# Neural-network predictions for possibly hypothetical materials (not first-principles results)

ML-r2SCAN+rVV10 run on P2In3S7 (Cmc21) finished: vibrational free energy (200 K) = 13.3 meV/atom
ML-DFT-r2SCAN run on ScMg₇ (No. 187) finished: colour CIELAB (L*) = 89.3
ML-DFT-r2SCAN run on YZrPd₂Pt (No. 14) finished: permittivity at 633 nm (ε2) = 16.5
ML-r2SCAN+rVV10 run on EuSnP (No. 129) finished: lowest plasmon = 14.4 eV
ML-DFT-r2SCAN run on MnIn2SeS3 (P1) finished: elastic constant (C13) = 27 GPa
ML-DFT-r2SCAN run on Ba₂Au₄Ga₃Sb (No. 115) finished: states at Fermi level with spin-orbit coupling = 0.517 per eV per atom
ML-DFT-r2SCAN run on Sr₅Ga (No. 123) finished: colour CIELAB (L*) = 83.0
ML-DFT-r2SCAN run on K₃Ba₃MoAsO₉ (No. 7) finished: largest thickness coupling k2 = 3.37 %